ML estimates for materials that may not exist (not simulated directly):

| Crystal | Symmetry | Case | Functional | Valence band maximum below the vacuum level [eV] |
|---|---|---|---|---|
| triclinic Hf3MoN6 | P1, #1 | (001) facet | ML-DFT (r2SCAN) | 5.84 |
| monoclinic K2Sb4O11 | C2/m, #12 | (100) facet | ML-DFT (r2SCAN) | 6.11 |